{"compound": "RaF", "space_group": "Fddd", "method": "ML-r²SCAN", "remark": "without LO-TO splitting", "top zone-centre optical mode [cm-1]": 215}